Machine-learned estimates follow: all values approximate what the named method would give, and none is a calculation or measurement. Some random noise has been added.

The ML-r2SCAN+rVV10 functional places the work of separation (relaxed, with the impurity staying on whichever surface gives the lower energy) for an overlayer of TiN(001) on MgO(110) with 13.4 O atoms per square nanometre at the buried interface (remark: this method failed a lab check: a work of adhesion's change between two substrates) at about 2.3 J/m2.
The ML-r2SCAN+rVV10 prediction for the separation energy per unit area (after relaxation, impurity kept on the side that minimizes the energy) of the Nb(110)-on-PtCoO2(01-12) interface carrying Cl at 0.89 monolayer coverage (remark: this method has passed no lab check, and failed one on pairs that react) is 0.3 J/m2.
At the ML-r2SCAN+rVV10 level, the relaxed work of separation (cost per unit area of detaching the film, with the impurity on the more favourable face) for a film of Au(001) on MoB2(10-14) with a sheet density of 8.6e14 S atoms per cm² at the interface (remark: this method has passed no lab check, and failed one on pairs that react) is about 0.5 J/m2.
With ML-r2SCAN+rVV10, the work of separation (relaxed, with the impurity staying on whichever surface gives the lower energy) for the Nb(110)/Ta2C(0001) interface after the addition of F at a coverage of 0.23 ML (remark: this method has passed no lab check, and failed one on pairs that react) is 4.01 J/m2.
For Rh(001) on AlF3(10-10) with 2.5 atoms of P per square nanometre trapped beneath the film (remark: this method failed a lab check: a work of adhesion's change between two substrates), we find the ML-r2SCAN+rVV10 separation energy per unit area (after relaxation, impurity kept on the side that minimizes the energy) to be 0.2 J/m2.
The ML-DFT-r2SCAN data give the work of separation after relaxation for the interface between Rh(001) and ZnGa2O4(001) containing S at an areal density of 13.0 nm^-2 (remark: not checked against measurements) as 0.1 J/m2.
The ML-r2SCAN+rVV10 interfacial work of separation for the Ag(111)/ZrN(001) junction incorporating Mn at a dose of 9.5e14 cm^-2 (remark: this method has passed no lab check, and failed one on pairs that react) is 2.8 J/m2.
For the Au(001)/TaN-terminated Ta2N(10-11) interface after the addition of 1.4e15 atoms/cm² of F (remark: this method has passed no lab check, and failed one on pairs that react), ML-r2SCAN+rVV10 gives the work of separation (relaxed separated slabs minus the joined interface, per unit area, with the impurity on its preferred side) as 0.5 J/m2.
Our ML-DFT-r2SCAN estimate of the work of adhesion (energy per area to part the interface into relaxed surfaces, leaving the impurity where the energy is lower) for Ru(0001) on SrO(110) with a sheet density of 4.5e14 P atoms per cm² between them (remark: not checked against measurements) is 1.6 J/m2.
Going by ML-DFT-r2SCAN, the relaxed separation work for the CuZn(110)/N-terminated tungsten carbide-structured TaN(0001) junction incorporating 1.3e15 B atoms per square centimetre (remark: not checked against measurements) should be 1.8 J/m2.
The ML-DFT-r2SCAN prediction for the relaxed interfacial work of separation of a film of TiN(001) on TaN-terminated Ta2N(-12-11) with N at a coverage of 0.38 ML at the interface (remark: not checked against measurements) is about 0.0 J/m2.
Based on ML-r2SCAN+rVV10, the impurity-modified work of separation for the Rh(111)/Si-terminated La2SiO5(010) stack with 8.1 Mn atoms per square nanometre between the layers (remark: this method failed a lab check: a work of adhesion's change between two substrates) is estimated at 1.56 J/m2.
ML-DFT-r2SCAN | NiSi(111) coated with Bi(0001), with F impurities at 7.9e14 cm⁻² at the boundary (remark: not checked against measurements) | relaxed interfacial work of separation | 0.15 J/m2
Evaluating the relaxed work of adhesion for the Zn(0001)/W-terminated WC(0001) stack with Zr impurities at 7.8e14 cm⁻² between the layers (remark: not checked against measurements) with ML-DFT-r2SCAN gives about 2.7 J/m2.
Using ML-r2SCAN+rVV10, we find that the work of adhesion (energy per area to part the interface into relaxed surfaces, leaving the impurity where the energy is lower) for NiAl(110)/YF3(010) with O at 2.4 atoms per nm² between film and substrate (remark: this method failed a lab check: a work of adhesion's change between two substrates) is about 0.71 J/m2.
Question: For Pb(111) on B-terminated VB2(0001) with N at a dose of 1.4e15 cm^-2 trapped beneath the film (remark: this method has passed no lab check, and failed one on pairs that react), what is the relaxed work of adhesion in ML-r2SCAN+rVV10? Answer: 0.4 J/m2.
Here the interfacial work of separation (both surfaces relaxed, impurity retained by the one that binds it more strongly) for the Ag(111)/La2SiO5(-101) interface after the addition of C at an areal density of 4.8 nm^-2 (remark: this method failed a lab check: a work of adhesion's change between two substrates) is given by ML-r2SCAN+rVV10 as 0.29 J/m2.
ML-r2SCAN+rVV10 predicts the work of adhesion (energy per area to part the interface into relaxed surfaces, leaving the impurity where the energy is lower) for a layer of Ni(111) on a substrate of ZnTiO3(0001) with an amount of B equivalent to 0.69 ML sandwiched between them (remark: this method failed a lab check: a work of adhesion's change between two substrates) to be 2.3 J/m2.
